Estimated by a model fitted to DFT

ML-predicted r²SCAN+rVV10 gives Im-3m Nb(100) on Fd-3m Ca2Ta2O7(100) (remark: this method failed a lab check: work of separation) an ideal work of separation (W_sep) of 1.63 J m⁻². ML-predicted r²SCAN+rVV10 predicts that Pmn21 Ag3AsS4(010) on Fm-3m K2O(111) has an ideal work of separation (W_sep) of 0.39 J m⁻². ML-predicted r²SCAN+rVV10 gives Ru5Si3(010) deposited on Y3Ge4(001) an ideal work of separation (W_sep) of 3.22 J m⁻². ML-predicted r²SCAN+rVV10 predicts that Ta(110) deposited on Bi2Se3(0001) (remark: this method failed a lab check: work of separation) has an ideal work of separation (W_sep) of 2.81 J m⁻². ML-predicted r²SCAN+rVV10 predicts that NbSi2(10-10) deposited on MgCu2(100) has an ideal work of separation (W_sep) of 3.18 J m⁻². ML-predicted r²SCAN+rVV10 gives Pm-3m HfRu(111) on I-42d CaGeN2(001) (remark: this method failed a lab check: work of separation) an ideal work of separation (W_sep) of 3.55 J m⁻². ML-predicted r²SCAN+rVV10 predicts that BaAg2(011) deposited on Rb2S5(001) (remark: this method failed a lab check: work of separation) has an ideal work of separation (W_sep) of 1.18 J m⁻². ML-predicted r²SCAN+rVV10 predicts that NdZn(100) deposited on TiPtSn(110) (remark: this method failed a lab check: work of separation) has an ideal work of separation (W_sep) of 2.76 J m⁻². ML-predicted r²SCAN+rVV10 gives P63/mmc Pt2Si3(0001) on P-3m1 SiTe2(0001) an ideal work of separation (W_sep) of 1.84 J m⁻². ML-predicted r²SCAN+rVV10 gives Ama2 Sr2GeSe4(010) on Pnma Sr3SiO(100) an ideal work of separation (W_sep) of 1.52 J m⁻². ML-predicted r²SCAN+rVV10 predicts that PtSi(100) deposited on CaSe(100) (remark: this method failed a lab check: work of separation) has an ideal work of separation (W_sep) of 0.9 J m⁻². ML-predicted r²SCAN+rVV10 gives YPt3(100) deposited on TaB2(10-11) an ideal work of separation (W_sep) of 3.93 J m⁻². ML-predicted r²SCAN+rVV10 predicts that NbRu(110) deposited on NdCd(100) has an ideal work of separation (W_sep) of 3.26 J m⁻². ML-predicted r²SCAN+rVV10 predicts that RuO2(110) deposited on HfMo2(110) has an ideal work of separation (W_sep) of 5.06 J m⁻². ML-predicted r²SCAN+rVV10 predicts that Pd3S(110) deposited on CsS(011) (remark: this method failed a lab check: work of separation) has an ideal work of separation (W_sep) of 0.81 J m⁻². ML-predicted r²SCAN+rVV10 predicts that PtP2(100) deposited on AgCuS(010) has an ideal work of separation (W_sep) of 1.56 J m⁻². ML-predicted r²SCAN+rVV10 predicts that Ni3Si(110) deposited on Ni2B(211) has an ideal work of separation (W_sep) of 4.4 J m⁻². ML-predicted r²SCAN+rVV10 gives Er(0001) deposited on TaRu(101) an ideal work of separation (W_sep) of 3.59 J m⁻². ML-predicted r²SCAN+rVV10 gives P-3m1 Ti2O(0001) on Fm-3m NiSi2(111) an ideal work of separation (W_sep) of 3.99 J m⁻². ML-predicted r²SCAN+rVV10 gives R-3m PtCoO2(01-12) on I4/mcm BaTe2(101) (remark: this method failed a lab check: work of separation) an ideal work of separation (W_sep) of 1.55 J m⁻². ML-predicted r²SCAN+rVV10 gives FePt(001) deposited on Hf3AlN(001) an ideal work of separation (W_sep) of 4.22 J m⁻². ML-predicted r²SCAN+rVV10 predicts that Au(111) deposited on Ta4AlC3(0001) has an ideal work of separation (W_sep) of 3.92 J m⁻². ML-predicted r²SCAN+rVV10 gives LiCoO2(0001) deposited on Zn2PN3(100) an ideal work of separation (W_sep) of 1.31 J m⁻². ML-predicted r²SCAN+rVV10 gives CrB4(101) deposited on Co2MnGa(100) an ideal work of separation (W_sep) of 4.64 J m⁻². ML-predicted r²SCAN+rVV10 predicts that Hf3Te2(001) deposited on WC(10-10) has an ideal work of separation (W_sep) of 0.6 J m⁻². ML-predicted r²SCAN+rVV10 gives the W(110)–anti-anatase-structured Mo2N(101) interface (remark: this method has passed no lab check, and failed one on pairs that react) a separation work of 4.75 J m⁻². ML-predicted r²SCAN+rVV10 predicts that hexagonal NbN(10-10) deposited on ScSb(100) has an ideal work of separation (W_sep) of 1.4 J m⁻². ML-predicted r²SCAN+rVV10 gives Pd3Te2(110) deposited on MgGeO3(11-1) (remark: this method failed a lab check: work of separation) an ideal work of separation (W_sep) of 0.85 J m⁻². ML-predicted r²SCAN+rVV10 predicts that Fm-3m MgS(100) on Pnma Sb2Se3(101) has an ideal work of separation (W_sep) of 0.24 J m⁻². ML-predicted r²SCAN+rVV10 gives WB(112) deposited on SrSe(100) (remark: this method failed a lab check: work of separation) an ideal work of separation (W_sep) of 1.26 J m⁻². ML-predicted r²SCAN+rVV10 predicts that Cu(110) deposited on TiSi2(111) (Fddd) has an ideal work of separation (W_sep) of 2.8 J m⁻². ML-predicted r²SCAN+rVV10 predicts that RuAl(110) deposited on Rb2Te(110) (remark: this method failed a lab check: work of separation) has an ideal work of separation (W_sep) of 0.86 J m⁻².